About these data: all values are estimated by a machine-learned model of the named method and are neither calculated nor measured. Some random noise has been added.

The pair binding energy for the nearest-neighbour pair of the F_i defect and one La atom in place of a host Si atom in SiGe, ordered as zinc blende (the real alloy is random) (remark: all defects neutral), according to ML-predicted HSE06, is 1.58 eV.
The short answer is that the ML-predicted HSE06 binding energy (separated minus paired, all defects neutral) for the defect formed when a monovacancy captures the Fe interstitial in silicon is 3.41 eV.
Result for one Zn atom in an interstitial position trapped by a vacancy decorated with one Zn on adjacent substitutional sites in Ge (remark: all defects neutral), ML-predicted HSE06 level, incremental interstitial binding energy: 4.1 eV.
Density functional theory with ML-predicted HSE06 puts the interstitial detachment energy (cost of moving the added interstitial far from the cluster, all species neutral) for the complex formed when a single Au interstitial joins a vacant site bordered by two Se in substitutional positions in germanium at 3.69 eV.
Our ML-predicted HSE06 estimate of the binding energy of the added interstitial for Si (Fd-3m) containing an interstitial Cl atom attached to the Al4V cluster (remark: all defects neutral) is about 5.31 eV.
Using ML-predicted HSE06, we find that the full dissociation energy (cost of separating the cluster into a vacancy and individual dopants, all neutral) for the vacancy-dopant cluster N3SeV in Si is 10.18 eV.
Turning to one Nb atom in an interstitial position and the Mg-on-Si substitution in adjacent positions in the SiGe, ordered as zinc blende (the real alloy is random) lattice, the ML-predicted HSE06 binding energy (separated minus paired, all defects neutral) amounts to about 1.8 eV.
Next is SiGe (F-43m) in which a vacancy on the Ge sublattice has captured the N_i defect, where ML-predicted HSE06 puts the binding energy (cost of moving the two defects far apart, all species neutral) at 2.6 eV.
This section concerns the C_Ge substitutional defect in the first coordination shell of La substituting for Si in SiGe, ordered as zinc blende (the real alloy is random), whose binding energy (energy released when two neutral defects form a neutral pair) in ML-predicted HSE06 is 1.7 eV.
The pair stabilization energy (energy saved by combining two neutral defects into a neutral complex) obtained with ML-predicted HSE06 for substitutional Sb on the Si site as a nearest neighbour of Hf substituting for Si in SiGe (F-43m) is 0.7 eV.
For a dopant-vacancy complex of composition SeGa2V in Si, the vacancy-dopant cluster binding energy (amount by which the neutral cluster lies below all its isolated neutral parts) at the ML-predicted HSE06 level of theory is 5.2 eV.
